Learned estimates of DFT results:

Cu2CdSiTe2Se2 (Fmm2) by ML-r²SCAN -> hole mass 0.52 m_e
Mg1 Mn1 S2 (P-4m2), (1 1 3)-oriented surface by ML-r²SCAN -> specific surface energy 0.77 J/m^2
V2NiAl (P4/mmm), (101) surface by an ML model of the study of adsorption in HSE06+D4 (starting from r²SCAN's structures) -> energy of adsorption of H₂O from the D4-corrected HSE06 hybrid functional -0.89 eV
amorphous Si67Mg27Ti6 oxide by ML-r²SCAN (remark: a learned potential made the glass) -> estimated E_gap (incl. tail states) 3.27 eV
Fe₅₂P₇Ti₃₇Zr₄ metallic glass by ML-r²SCAN (remark: a learned potential made the glass; the modulus is about 15% above a fully relaxed glass's) -> elastic modulus 120 GPa
bcc tantalum metal, isolated W impurity by ML-r²SCAN -> impurity solution energy relative to its pure element -0.17 eV
Fm-3m Pd(100) on I-43m Li3NbO4(100) by ML-r²SCAN+rVV10 with HSE06 band edges (remark: this method failed a lab check) -> Schottky barrier to the conduction band 1.97 eV
KBiP2S6 (R3), (21-31) surface by ML-r²SCAN -> specific surface energy 0.18 J/m^2
RuFe electrode on amorphous HfO₂ by ML-r²SCAN (remark: a learned potential made the glass; this method failed a lab check) -> effective work function 4.32 eV
interface between ScGa₂ and InAlAs₂(001) by ML-r²SCAN -> interfacial energy 0.21 J/m^2
Mg2RhAgSb2 (P21/m) by ML-r²SCAN+rVV10 -> Drude plasma energy ħΩ_p 3.71 eV
MgCu2 on AlSb(110) by ML-r²SCAN -> interfacial energy 0.57 J/m^2